Estimates for ideal, clean interfaces

Pm-3m TbZn(110) on Im-3m Li(100)
functional: ML-r²SCAN+rVV10
work of separation: 1.46 J/m²

Fe2B(001) (I4/mcm) on a Ta2Te3(20-1) (C2/m) substrate
functional: ML-r²SCAN+rVV10
work of separation: 1.27 J/m²